crystal	theory	areal energy density of the interface [J/m2]
Hf2Au/InGaP2 (001) interface	ML-DFT-r2SCAN	-0.16
Nb3Sn on GaP(001)	ML-DFT-r2SCAN	0.29
Gd/diamond (100) interface	ML-DFT-r2SCAN	2.11
TaNi3/Si (100) interface	ML-DFT-r2SCAN	0.23
MgGa2 on InGaP2(001)	ML-DFT-r2SCAN	0.29
Ru2Si/GaAs (100) interface	ML-DFT-r2SCAN	1.13
MoPt2Si3 on GaN(10-10)	ML-DFT-r2SCAN	1.16
Zr5Si3/6H-SiC (0001) interface	ML-DFT-r2SCAN	1.83